A machine-learned model estimated all of the following values to approximate the stated functional; they are not calculations or measurements. Some random noise has been added.

For the Pt₃Sn (111)/V-ended aluminium diboride-structured VB₂ (0001) boundary decorated with 1.2e15 atoms/cm² of nitrogen (remark: this method has passed no lab check, and failed one on pairs that react), the work of separation after relaxation expected from ML-predicted r2SCAN+rVV10 is 1.5 J/m2.
The ML-predicted DFT (r2SCAN) data give the film-substrate work of separation (including relaxation, with the impurity remaining on the surface where it is more stable) for the Pd (111)/spinel-structured MgAl₂O₄ (001) stack with fluorine at a coverage of 1/3 ML between the layers (remark: not checked against measurements) as 0.8 J/m2.
Going by ML-predicted DFT (r2SCAN), the relaxed interfacial work of separation for an overlayer of CuPd (110) on delafossite-structured PdCoO₂ (011̄2) with an amount of silicon equivalent to 0.88 ML at the buried interface (remark: not checked against measurements) should be 2.30 J/m2.
ML-predicted DFT (r2SCAN) | the CuZn (110)/FeSi-structured CoSi (110) interface with 2.8e14 atoms/cm² of carbon (remark: not checked against measurements) | film-substrate work of separation (including relaxation, with the impurity remaining on the surface where it is more stable) | about 2.2 J/m2
If you need the relaxed separation work for a layer of K (110) on a substrate of molybdenum disilicide-structured WSi₂ (001) with oxygen at an areal density of 12.2 nm^-2 sandwiched between them (remark: not checked against measurements), ML-predicted DFT (r2SCAN) gives 1.4 J/m2.
Entry for RuAl (110) deposited over hydrogen at 4.2 atoms per nm² on aluminium diboride-structured YB₂ (101̄1) (remark: not checked against measurements): ML-predicted DFT (r2SCAN) work of separation (relaxed separated slabs minus the joined interface, per unit area, with the impurity on its preferred side) = about 2.8 J/m2.
